Estimated by a model fitted to DFT

- monoclinic HfO2 (P21/c), C on O's site next to interstitial Fe: ML-HSE06 (remark: shallow levels aren't counted) (+6/+4) CTL above the VBM 1.99 eV
- 4H-carborundum, B-N pair (B_Si–N_i): estimated HSE06 binding energy Eb for B_Si^-1 + N_i^-1 → (B_Si–N_i)^-2 (> 0 is attractive) 0.38 eV
- monoclinic ZrO2 (P21/c), Ga on Zr's site next to In on Zr's site: ML-HSE06 (remark: shallow levels aren't counted) (+1/0) CTL above the VBM 0.42 eV